These calculated values have been blurred a little, so none is exact

approximate HSE06 run on AlN, Zn–vacancy complex (Zn_Al–V_N) finished: transition level ε(0/1-) measured down from the CBM = 1 eV
approximate HSE06 run on ordered Hf0.5Zr0.5O2 in Pc, La–Ta complex (La_Hf–Ta_Hf), alloy in an ordered configuration (remark: some electrons of La_Hf–Ta_Hf(-3) may be the host's own; some electrons of La_Hf–Ta_Hf(-4) may be the host's own) finished: transition level ε(3-/4-) measured down from the CBM = 0.11 eV
approximate HSE06 run on theta-Al2O3 in C2/m, H interstitial (H_i) finished: transition level ε(1+/1-) measured down from the CBM = 2.42 eV
approximate HSE06 run on polar orthorhombic HfO2 in Pca2_1, Ti–Zr complex (Ti_Hf–Zr_Hf) finished: transition level ε(1-/2-) measured down from the CBM = 1.44 eV